Estimates for ideal, clean interfaces

Formula; Functional; Remark; Ideal work of separation [J/m2]
Pm-3m LaPd3(111) on P63/mmc Cr2AlC(0001); ML-predicted r2SCAN+rVV10; -; 3.2
Pbcn W2C(010) on Pnnm CrB4(100); ML-predicted r2SCAN+rVV10; -; 5.4
TaN (10-11) (P-62m) deposited on ThTe (110) (Pm-3m); ML-predicted r2SCAN+rVV10; -; 2.7
CsF (100) (Fm-3m) deposited on BaO2 (110) (I4/mmm); ML-predicted r2SCAN+rVV10; -; 0.6
TaTe2 (20-1) (C2/m) deposited on MoTe2 (001) (P2_1/m); ML-predicted r2SCAN+rVV10; -; 0.3
P-31m SrSb2O6(11-20) on P6322 BaAl2O4(0001); ML-predicted r2SCAN+rVV10; -; 2.3
Pm-3m FeNi3(110) on P63/mmc Hf(10-11); ML-predicted r2SCAN+rVV10; -; 4.5
MgI2 (0001) (P-3m1) deposited on Ag2BaSnSe4 (010) (I222); ML-predicted r2SCAN+rVV10; -; 0.2
F-43m BN(110) on R-3m NiBr2(0001); ML-predicted r2SCAN+rVV10; -; 0.3
I4/mmm Y2BiO2(101) on I4/mmm Ba4As2O(001); ML-predicted r2SCAN+rVV10; this method failed a lab check: work of separation; 1.1
TbHg (111) (Pm-3m) deposited on KCl (110) (Fm-3m); ML-predicted r2SCAN+rVV10; this method failed a lab check: work of separation; 0.5
BiOBr (001) (P4/nmm) deposited on Ho2O2Se (0001) (P-3m1); ML-predicted r2SCAN+rVV10; -; 0.3
HoTl (111) (Pm-3m) deposited on TmTl (111) (Pm-3m); ML-predicted r2SCAN+rVV10; -; 2.4
Mo2C (010) (Pbcn) deposited on NbB (010) (Cmcm); ML-predicted r2SCAN+rVV10; -; 4.9
Ru2Si (100) (Pnma) deposited on KSmS2 (0001) (R-3m); ML-predicted r2SCAN+rVV10; this method failed a lab check: work of separation; 0.9
P6/mmm YCu5(0001) on Fm-3m Mg2Si(111); ML-predicted r2SCAN+rVV10; this method failed a lab check: work of separation; 1.8
BaMoO3 (100) (Pm-3m) deposited on SrNbO3 (010) (Pnma); ML-predicted r2SCAN+rVV10; -; 3.2
Pd(111) on HfO2(100) (polar orthorhombic hafnia structure); ML-predicted r2SCAN+rVV10; this method failed a lab check: a work of adhesion's change between two substrates; 1.3
Pm-3m LuMg(111) on Pm-3m ZrRu(111); ML-predicted r2SCAN+rVV10; -; 4.3
NbP (103) (I4_1md) deposited on HfN (100) (Fm-3m); ML-predicted r2SCAN+rVV10; -; 2.4
SrF2 (111) (Fm-3m) deposited on GdNbO4 (010) (C2/c); ML-predicted r2SCAN+rVV10; -; 1
Pnnm NiSb2(010) on P2/c InTaO4(110); ML-predicted r2SCAN+rVV10; this method failed a lab check: work of separation; 0.8
HfB12 (110) (Fm-3m) deposited on YbHg (100) (Pm-3m); ML-predicted r2SCAN+rVV10; -; 3.3
Im-3m W(100) on P63mc MgTe(10-10); ML-predicted r2SCAN+rVV10; this method failed a lab check: work of separation; 1.7